Properties predicted by machine learning for real and hypothetical materials (not simulated directly):

Q: What does ML-DFT (r2SCAN) give for CoRuIr3 (C2/m, monoclinic)?
A: The plasma energy is 4.79 eV.

Task: estimate the ML-DFT (r2SCAN) result for Y12Nb3Ru2Au3N5 (Pmm2).
Answer: plasma energy 2.29 eV

Q: What does ML-DFT (r2SCAN) give for Ca6Y9MnPt7 (Fmmm, orthorhombic)?
A: The plasma energy is 2.03 eV.

Task: estimate the ML-DFT (r2SCAN) result for Zn6SiAs (Pm, monoclinic).
Answer: plasma energy 5.58 eV

Q: What does ML-DFT (r2SCAN) give for TiNb16Al8Ga7 (Cm, monoclinic)?
A: The plasma energy is 2.34 eV.

Q: What does ML-DFT (r2SCAN) give for Ca2Pd3Bi2 (C2/m, monoclinic)?
A: The plasma energy is 3.70 eV.

Task: estimate the ML-DFT (r2SCAN) result for CoRu8 (I4/mmm, tetragonal).
Answer: plasma energy 4.90 eV

Task: estimate the ML-r²SCAN+rVV10 result for MgNi2Bi (Fm-3m, cubic).
Answer: plasma energy 5.32 eV

Q: What does ML-DFT (r2SCAN) give for Ir2PB2 (I4/mmm)?
A: The plasma energy is 5.13 eV.

Q: What does ML-r²SCAN+rVV10, from the Fermi surface give for LiCa3Te6 (P-3m1, trigonal)?
A: The mean free-carrier plasma frequency ω_pl is 3.98 eV.

Q: What does ML-DFT (r2SCAN) give for Sr5Cd4In4 (F-43m, cubic)?
A: The intraband plasma energy at the r2SCAN level is 2.23 eV.

Task: estimate the ML-DFT (r2SCAN) result for Ba5RhIn (C2/c, monoclinic).
Answer: plasma energy 1.43 eV

Q: What does ML-DFT (r2SCAN) give for Mg8Au2Sn (Pm)?
A: The plasma energy is 4.79 eV.

Q: What does ML-DFT (r2SCAN) give for EuRuSi2 (P2_1/m, monoclinic)?
A: The plasma energy is 2.27 eV.

Q: What does ML-r²SCAN, from the Fermi surface give for Zr2S3 (Fddd, orthorhombic)?
A: The mean free-carrier plasma frequency ω_pl is 3.84 eV.

Q: What does ML-DFT (r2SCAN) give for TaWTe4 (Pmn21)?
A: The plasma energy is 2.17 eV.

Q: What does ML-DFT (r2SCAN) give for La6B10O5 (Cmcm, orthorhombic)?
A: The plasma energy is 2.08 eV.

Task: estimate the ML-r²SCAN+rVV10 result for KMn2Ag3Se8 (C2/m, monoclinic).
Answer: plasma energy 2.14 eV

Task: estimate the ML-r²SCAN+rVV10 result for Ba2In2SnAg4 (Pm, monoclinic).
Answer: plasma energy 3.39 eV

Q: What does ML-DFT (r2SCAN) give for Ba2Ni3CuSn4 (P-4m2)?
A: The plasma energy is 4.02 eV.

Q: What does ML-DFT (r2SCAN) give for Mg3Zr5Zn2Pd18Pt12 (P4/mmm, tetragonal)?
A: The plasma energy is 3.44 eV.

Q: What does ML-DFT (r2SCAN) give for TiMo2AlC2 (P63/mmc)?
A: The plasma energy is 3.50 eV.

Task: estimate the ML-DFT (r2SCAN) result for Pd12CuAl3 (P4/mmm, tetragonal).
Answer: plasma energy 4.47 eV

Task: estimate the ML-DFT (r2SCAN) result for LaScSi3Pd2Pt2Rh (P-4m2).
Answer: plasma energy 3.69 eV